Estimates for ideal, clean interfaces

Task: estimate the surrogate r²SCAN+rVV10 result for I41/amd Sn(110) on P4/mbm Ta3B2(110).
Answer: work of separation 3.1 J/m²

Task: estimate the surrogate r²SCAN+rVV10 result for Cmcm CrB(111) on I-42d CuPN2(101) (remark: this method failed a lab check: work of separation).
Answer: work of separation 2.4 J/m²

Q: What does surrogate r²SCAN+rVV10 give for W₂C (111) [Pbcn] with a TiRe (100) [Pm3̄m] overlayer?
A: The work of separation is 6.2 J/m².

Task: estimate the surrogate r²SCAN+rVV10 result for Im-3m W(111) on R3m NiS(11-20).
Answer: work of separation 3.8 J/m²